Estimates for ideal, clean interfaces

formula & functional & remark & interfacial work of separation [J/m2] \\
\hline
Pm-3n Nb3Ge(111) on Fm-3m DyH2(111) & ML-estimated r2SCAN+rVV10 & - & 2.42 \\
Pm-3m MgAg(100) on Pbcn W2C(010) & ML-estimated r2SCAN+rVV10 & - & 3.05 \\
Fd-3m ZnAl2O4(110) on R32 Ga7Te10(01-12) & ML-estimated r2SCAN+rVV10 & - & 0.9 \\
HfC(100) on PdCoO$_{2}$(01$\bar{1}$2) & ML-estimated r2SCAN+rVV10 & - & 1.64 \\
VB(010) on OsSi(100) & ML-estimated r2SCAN+rVV10 & this method failed a lab check: work of separation & 5.25 \\
Pm-3m Ti3AlN(110) on Pm-3n Mo3Si(110) & ML-estimated r2SCAN+rVV10 & - & 5.55 \\
Fd-3m YPt2(110) on Cmcm HfSi2(010) & ML-estimated r2SCAN+rVV10 & - & 4.06 \\
Ca$_{2}$ZnN$_{2}$(110) on ZnGeN$_{2}$(100) & ML-estimated r2SCAN+rVV10 & - & 1.6 \\
Ba(110)/WB(110) interface & ML-estimated r2SCAN+rVV10 & this method has passed no lab check, and failed one on pairs that react & 2 \\
ZrMo$_{2}$O$_{8}$(001) on Ca$_{3}$WO$_{6}$(10$\bar{1}$) & ML-estimated r2SCAN+rVV10 & - & 1.46 \\
CaMg$_{2}$N$_{2}$(0001) on CdSnAs$_{2}$(101) & ML-estimated r2SCAN+rVV10 & - & 0.65 \\
P42/mnm RuIn3(101) on P41212 SiO2(100) & ML-estimated r2SCAN+rVV10 & - & 2.46 \\